Rough figures, taken from calculations and perturbed at random

4H-SiC, S on the C site adjacent to vanadium on the Si site by approximate hybrid DFT (HSE06) => pair binding energy for (S_C–vanadium_Si)⁺¹ from S_C⁺² + vanadium_Si⁻¹ (isolated defects minus complex) 2 eV
beta-Si3N4, O on the N site adjacent to a Si vacancy defect (ON–VSi) by approximate hybrid DFT (HSE06) (remark: the host may rearrange around O_N–v_Si(0); O_N–v_Si can rearrange into a lower defect; the host may rearrange around O_N(0); v_Si can rearrange into a lower defect) => pair binding energy for neutral pair from neutral constituents (isolated defects minus complex) 5.92 eV
m-HfO2, Sn on the Hf site adjacent to an interstitial Cu atom (Sn_Hf–Cu_i) by approximate hybrid DFT (HSE06) => pair binding energy for (Sn_Hf–Cu_i)⁺³ from Sn_Hf⁰ + Cu_i⁺³ (isolated defects minus complex) 0.25 eV
zinc-blende GaAs (space group F-43m), Ga on As's site next to N on As's site by approximate hybrid DFT (HSE06) => pair binding energy for (Ga_As–N_As)⁻¹ from Ga_As⁻¹ + N_As⁰ (isolated defects minus complex) 0.32 eV
wurtzite GaN (space group P63mc), In on the Ga site adjacent to an interstitial Li atom (In_Ga–Li_i) by approximate hybrid DFT (HSE06) => pair binding energy for p-type limit, EF = Ev (isolated defects minus complex) 0.39 eV
w-AlN, Sc on the Al site adjacent to a N vacancy defect (ScAl–VN) by approximate hybrid DFT (HSE06) => pair binding energy for (Sc_Al–Vac_N)⁰ from Sc_Al⁰ + Vac_N⁰ (isolated defects minus complex) 1.29 eV
α-quartz SiO2 (space group P3221), As on the Si site adjacent to an interstitial H atom (As_Si–H_i) by approximate hybrid DFT (HSE06) => pair binding energy for (As_Si–H_i)⁻² from As_Si⁻¹ + H_i⁻¹ (isolated defects minus complex) -0.11 eV
β-Ga2O3 (space group C2/m), Ge on Ga's site next to interstitial O by approximate hybrid DFT (HSE06) => pair binding energy for neutral pair from neutral constituents (isolated defects minus complex) 1.26 eV
c-Si, substitutional N adjacent to an interstitial O atom (N_Si–O_i) by approximate hybrid DFT (HSE06) => pair binding energy for n-type limit, EF = Ec (isolated defects minus complex) 0.58 eV
ZrHfO4 (space group Pc), F on the O site adjacent to La on the Zr site (FO–LaZr), ordered alloy by approximate hybrid DFT (HSE06) => pair binding energy for (F_O–La_Zr)⁰ from F_O⁺¹ + La_Zr⁻¹ (isolated defects minus complex) 0.41 eV
corundum (Al2O3), Si on the Al site adjacent to an Al vacancy defect (SiAl–VAl) by approximate hybrid DFT (HSE06) (remark: Si_Al–v_Al can rearrange into a lower defect; v_Al can rearrange into a lower defect) => pair binding energy for (Si_Al–Vac_Al)⁻² from Si_Al⁺¹ + Vac_Al⁻³ (isolated defects minus complex) 0.81 eV
alpha-Ge, substitutional Al adjacent to substitutional In (AlGe–InGe) by approximate hybrid DFT (HSE06) => pair binding energy for (Al_Ge–In_Ge)⁻² from Al_Ge⁻¹ + In_Ge⁻¹ (isolated defects minus complex) -0.73 eV